Surrogate-model predictions

monoclinic HfO2 (space group P21/c), Sr on Hf's site next to interstitial Co / ML-predicted HSE06 / binding energy of the complex for E_F at midgap (positive means attraction): 1.25 eV